Throughout this document, values are a machine-learned model's estimates of what the named functional would produce, not calculations or measurements. Some random noise has been added.

Q: What is the ML-predicted r2SCAN segregation energy (minimum dopant energy over interface sites minus its energy within the semiconductor) for a substitutional B atom in the interfacial region of Pt2Sn3/Si(110) (remark: an idealized interface)? A: about -0.17 eV.
Within ML-predicted r2SCAN, the segregation energy (best interface site versus semiconductor bulk, negative values favour pile-up) for a single Na interstitial in the interfacial region of ZrSi2/Si(110) (remark: an idealized interface) comes to -1.9 eV.
Our ML-predicted r2SCAN estimate of the dopant segregation energy (best interface site relative to the semiconductor interior, negative if the interface is preferred) for substitutional Ga located at the Si(110)/TiPt8 (relaxed from COD 1522696) boundary (remark: an idealized interface) is -0.9 eV.
Within ML-predicted r2SCAN, the segregation energy (energy change on moving the dopant from inside the semiconductor to its most stable interface site) for the IrSi/Si(110) heterointerface hosting a single P atom replacing Si (remark: an idealized interface) comes to -0.8 eV.
The ML-predicted r2SCAN data give the segregation energy (energy change on moving the dopant from inside the semiconductor to its most stable interface site) for an interstitial S atom at the interface that Si(110) forms with Er3Si5 (AlB2 type with ordered vacancies) (remark: an idealized interface) as -5.9 eV.
In ML-predicted r2SCAN, the best-site segregation energy (interface minus semiconductor interior) associated with interstitial B at the interface of SiGe(001) with an overlayer of amorphous Nb0.9Ti0.1O2.45 (remark: an idealized interface; a learned potential made the glass) is -3.8 eV.
Density functional theory with ML-predicted r2SCAN puts the best-site segregation energy (interface minus semiconductor interior) for the ScGe/Si(001) interface with an extra Ag atom between lattice sites (remark: an idealized interface) at -2.2 eV.
According to ML-predicted r2SCAN, the interface segregation energy for the Zr5Ge3/Si(001) heterointerface hosting a single Al atom replacing Si (remark: an idealized interface) equals -1.9 eV.
Question: For an interface between EuSi2 and Si(001) containing the N_i defect (remark: an idealized interface), what is the segregation energy (minimum dopant energy over interface sites minus its energy within the semiconductor) in ML-predicted r2SCAN? Answer: -3.0 eV.
For a system consisting of substitutional Bi at the buried interface of WSi2 (MoSi2 type)-covered Si(001) (remark: an idealized interface), the ML-predicted r2SCAN energy of segregation (dopant at the optimal interface site minus dopant in the semiconductor) is -1.1 eV.
Going by ML-predicted r2SCAN, the segregation energy (best interface site versus semiconductor bulk, negative values favour pile-up) for a substitutional P atom at the junction of PtSi and Ge(111) (remark: an idealized interface) should be -1.31 eV.
Here the energy of segregation (dopant at the optimal interface site minus dopant in the semiconductor) for an interface between W and Ge(001) containing the Zr_i defect (remark: an idealized interface) is given by ML-predicted r2SCAN as -2.7 eV.
The segregation energy (best interface site versus semiconductor bulk, negative values favour pile-up) obtained with ML-predicted r2SCAN for the YSn3/Ge(001) heterointerface hosting a substitutional Be atom (remark: an idealized interface) is -0.82 eV.
Based on ML-predicted r2SCAN, the interfacial segregation energy for In on a host lattice site in the interfacial region of EuSi2/Si(001) (remark: an idealized interface) is estimated at -1.40 eV.
Evaluating the energy of segregation (dopant at the optimal interface site minus dopant in the semiconductor) for interstitial W at the PtGe2 (CaCl2 type)/Si(110) interface (remark: an idealized interface) with ML-predicted r2SCAN gives -2.61 eV.
Estimated best-site segregation energy for one Ru atom in an interstitial position at the interface between ScGe (CrB type) and Si(001) (remark: an idealized interface) (ML-predicted r2SCAN): about -2.38 eV.
We consider an interstitial Li atom in the interfacial region of Au3Cu (relaxed from COD 1510492)/Si(001) (remark: an idealized interface), for which the ML-predicted r2SCAN interface segregation energy (lowest-energy interface site minus semiconductor bulk site) is about -1.32 eV.
